Crystal, Space group, Method, Average electron effective mass [m₀]
Li2Cu6Ti3GeO12, P-1, ML-r2SCAN+rVV10, 1.9
trigonal Li6Hf2ZrN6, P-31m, ML-r2SCAN meta-GGA, 0.8